# ML estimates for real and hypothetical materials

| Formula | Symmetry | Functional | Birefringence at long wavelengths |
|---|---|---|---|
| Li2Co7Bi21Te43RuO6 | C2 | ML-r²SCAN shifted to the HSE06 gap | 0.51 |
| BaBe(PO4)F | Cc, No. 9 | ML-r²SCAN+rVV10 shifted to the HSE06 gap | 0.0116 |
| NiNb2S6 | C2/c | ML-r²SCAN+U shifted to the HSE06 gap | 1.17 |
| iodine monobromide | Cmcm, No. 63 | ML-r²SCAN+rVV10 shifted to the HSE06 gap | 1.46 |
| MgTa4Fe8Ni2O22 | Cc | ML-r²SCAN+U shifted to the HSE06 gap | 0.051 |
| RbTl3Cl4 | Imm2, No. 44 | ML-r²SCAN shifted to the HSE06 gap + spin-orbit coupling | 0.0270 |
| strontium selenite | Pnma, No. 62 | ML-r²SCAN shifted to the HSE06 gap | 0.107 |
| ordered Al0.5In0.5GaBP3 | Pm, No. 6 | ML-r²SCAN+rVV10 shifted to the HSE06 gap | 0.101 |